Machine-learning estimates, not calculations

Task: estimate the ML-predicted HSE result for the Cl_O-Y_Zn associate in ZnO.
Answer: Eb (energy released on pairing) for neutral pair from neutral constituents -0.66 eV

Task: estimate the ML-predicted HSE result for the Ag_Al-V_Al associate in α-Al2O3.
Answer: Eb (energy released on pairing) for Ag_Al′ + V_Al′′ ⇌ (Ag_Al-V_Al)′′′ 0.38 eV

Task: estimate the ML-predicted HSE result for the Cu_i-Na_i associate in Si.
Answer: Eb (energy released on pairing) for neutral pair from neutral constituents 0.37 eV

Q: What does ML-estimated HSE give for the Al_Ga-Fe_In associate in InGaZnO4 in No. 10 (ordered alloy structure)?
A: The Eb (energy released on pairing) for neutral pair from neutral constituents is -0.03 eV.